Estimates from a network trained on simulations for real and hypothetical materials (not calculations):

We ran ML-r2SCAN+rVV10 on Se0.78Cr0.13Ge0.09 glass (remark: a learned potential made the glass) and found that its mean bond distance is 2.383 Å.

When Si0.64Hf0.26Nb0.1O2.05 glass is calculated with ML-r2SCAN+rVV10 (remark: a learned potential made the glass), the mean bond distance is 1.795 Å.

When non-crystalline In0.73Sb0.2Ge0.07 is calculated with ML-r2SCAN+rVV10 (remark: a learned potential made the glass), the mean bond distance is 2.921 Å.

We ran ML-r2SCAN+rVV10 on amorphous SiC:H (18 at.% Si, 64 at.% C and 18 at.% H, 2.788 g/cm3) (remark: a learned potential made the glass) and found that its mean bond distance is 1.697 Å.

We ran ML-r2SCAN+rVV10 on tin indium gallium oxide glass (In/(Sn+In+Ga) = 0.26, Ga/(Sn+In+Ga) = 0.18) (remark: a learned potential made the glass) and found that its mean bond distance is 2.067 Å.

When Ta0.72Ca0.17B0.11O2.13 glass is calculated with ML-r2SCAN+rVV10 (remark: a learned potential made the glass), the mean bond distance is 2.018 Å.

We ran ML-r2SCAN+rVV10 on Zn0.74Sn0.2Ga0.06O1.23 glass (remark: a learned potential made the glass) and found that its mean bond distance is 2.004 Å.

We ran ML-r2SCAN+rVV10 on amorphous La40Al26Zr22Ta12 oxide (remark: a learned potential made the glass) and found that its mean bond distance is 2.231 Å.

We ran ML-r2SCAN+rVV10 on Si0.8La0.12Zr0.08Ox glass (remark: a learned potential made the glass) and found that its mean bond distance is 1.815 Å.

When amorphous Ge39Ti27Ag5Se29 is calculated with ML-r2SCAN+rVV10 (remark: a learned potential made the glass), the mean bond distance is 2.542 Å.

We ran ML-r2SCAN+rVV10 on SnGeOx glass (Sn:Ge = 68:32) (remark: a learned potential made the glass) and found that its mean bond distance is 1.995 Å.

When Si0.6Ca0.2Mg0.2O1.6 glass is calculated with ML-r2SCAN+rVV10 (remark: a learned potential made the glass), the mean bond distance is 1.911 Å.

When amorphous Mo32Fe52Ta16 is calculated with ML-r2SCAN (remark: a learned potential made the glass), the mean bond distance is 2.742 Å.

We ran ML-r2SCAN+rVV10 on boron-carbon glass (40 at.% B and 60 at.% C, 3.013 g/cc) (remark: a learned potential made the glass) and found that its mean bond distance is 1.606 Å.

When zinc tin indium oxide glass (Sn/(Zn+Sn+In) = 0.38, In/(Zn+Sn+In) = 0.02) is calculated with ML-r2SCAN+rVV10 (remark: a learned potential made the glass), the mean bond distance is 2.033 Å.

When Te0.5Nb0.38Zr0.12O2.19 glass is calculated with ML-r2SCAN+rVV10 (remark: a learned potential made the glass), the mean bond distance is 1.985 Å.

We ran ML-r2SCAN+rVV10 on Te0.42Se0.34Ga0.14In0.1 glass (remark: a learned potential made the glass) and found that its mean bond distance is 2.649 Å.

We ran ML-r2SCAN on P0.63B0.2Al0.17 glass (remark: a learned potential made the glass) and found that its mean bond distance is 2.269 Å.

We ran ML-r2SCAN on non-crystalline W0.52B0.35Fe0.13 (remark: a learned potential made the glass) and found that its mean bond distance is 2.572 Å.

When amorphous Hf65C27H5N3 at 2.078 g/cm³ is calculated with ML-r2SCAN+rVV10 (remark: a learned potential made the glass), the mean bond distance is 2.415 Å.

We ran ML-r2SCAN+rVV10 on Nb0.47As0.43Se0.1 glass (remark: a learned potential made the glass) and found that its mean bond distance is 2.663 Å.

We ran ML-r2SCAN+rVV10 on Si0.41H0.24N0.24Mo0.11 glass (2.279 g/cc) (remark: a learned potential made the glass) and found that its mean bond distance is 1.969 Å.

We ran ML-r2SCAN+rVV10 on amorphous Ti50Si50 oxynitride with 13% N (remark: a learned potential made the glass) and found that its mean bond distance is 1.804 Å.

We ran ML-r2SCAN+rVV10 on In0.34Ga0.32Sn0.28Al0.06O1.64 glass (remark: a learned potential made the glass) and found that its mean bond distance is 2.039 Å.

When amorphous Y59Ta41 oxide is calculated with ML-r2SCAN+rVV10 (remark: a learned potential made the glass), the mean bond distance is 2.191 Å.

We ran ML-r2SCAN+rVV10 on In0.63Al0.2W0.17O1.76 glass (remark: a learned potential made the glass) and found that its mean bond distance is 2.044 Å.

When Se0.51Te0.33P0.16 glass is calculated with ML-r2SCAN+rVV10 (remark: a learned potential made the glass), the mean bond distance is 2.486 Å.

When Hf0.42Ti0.4Si0.14Al0.04O1.98 glass is calculated with ML-r2SCAN+rVV10 (remark: a learned potential made the glass), the mean bond distance is 1.983 Å.

We ran ML-r2SCAN on non-crystalline Fe0.43B0.39Co0.18 (remark: a learned potential made the glass) and found that its mean bond distance is 2.337 Å.

When non-crystalline Co0.79W0.11Zr0.1 is calculated with ML-r2SCAN (remark: a learned potential made the glass), the mean bond distance is 2.614 Å.

When Te0.84Se0.16 glass is calculated with ML-r2SCAN+rVV10 (remark: a learned potential made the glass), the mean bond distance is 2.781 Å.

When amorphous Al57Ni24Si19 oxide is calculated with ML-r2SCAN+rVV10 (remark: a learned potential made the glass), the mean bond distance is 1.817 Å.